ScGeNbO6 [No. 162] by ML-r2SCAN => mean electron effective mass 1.07 m_e